Surrogate-model predictions for known or invented materials (not calculations):

formula & symmetry & case & theory & remark & result \\
\hline
Sr2TaFeNiPdO8 & Fm-3m & - & ML-r²SCAN+U & - & bulk modulus K 170 GPa \\
Ag5Cu2In5(SO4)12 & P2/m & - & ML-HSE06 hybrid DFT & - & estimated bandgap 1.87 eV \\
Ba6Ca3Ac2O12 & P-1 & - & ML-r2SCAN meta-GGA & - & static dielectric constant κ 37.0 \\
orthorhombic GeSe(100)/monoclinic HgCdO2(100) interface & - & - & ML-r²SCAN+rVV10 & this method failed a lab check & W_sep 0.58 J m-2 \\
DyOF & R-3m & O vacancy & ML-HSE06 hybrid DFT & further charges may be stable; 4f levels left out & acceptor ionization energy (0/-1) 6.02 eV \\
Si2Te6W3Se6 & P-3 & - & ML-r²SCAN+rVV10 & - & mh* 1.12 m₀ \\
YPd2Mg & Fm-3m & neutral vacant Y site (Va_Y), Y-rich & ML-r2SCAN meta-GGA & - & E_f 2.73 eV \\
CaInAlTe4 & Cmcm & - & ML-r2SCAN meta-GGA & - & static dielectric constant κ 11.3 \\
RuSr/a-HfSiO4 interface & - & - & ML-r2SCAN meta-GGA & a learned potential made the glass; this method failed a lab check & EWF 3.68 eV \\
Ra2AcRuO6 & Immm & - & ML-r2SCAN meta-GGA & - & electronic contribution to the dielectric constant from r2SCAN 5.52 \\
Ge4OS3 & P-1 & Ge migration by the vacancy mechanism, charge: 2, path: the easiest & ML-r²SCAN+rVV10 on a learned potential's paths & - & migration energy 0.78 eV \\
Y4Ge3In & P4/mmm & - & ML-r2SCAN meta-GGA & - & plasma frequency 3.55 eV \\
bilayer ISe & - & - & ML-r²SCAN+rVV10 & this method failed a lab check & work of separation W_sep 0.252 J m-2 \\
Al0.75Ga0.25As0.25Sb0.75–In0.875Ga0.125As0.6875P0.3125 heterointerface grown on InP(001) & - & - & ML-HSE06+SOC & this method failed a lab check & conduction band step from Al0.75Ga0.25As0.25Sb0.75 to In0.875Ga0.125As0.6875P0.3125 -0.97 eV \\
amorphous Ge0.47Fe0.33Ti0.2 & - & - & ML-r²SCAN+rVV10 & a learned potential made the glass & formation energy per atom (E_form) -0.07 eV atom⁻¹ \\
tetragonal Ba2OTe(001)/orthorhombic MoO3(100) interface & - & - & ML-r²SCAN+rVV10 with HSE06 band edges & - & valence band step from MoO3 to Ba2OTe 2.87 eV \\